Te<sub>67</sub>Ge<sub>20</sub>Se<sub>13</sub> glass was studied in ML-r2SCAN+rVV10 (remark: a learned potential made the glass), where its elastic modulus equals 18.4 GPa.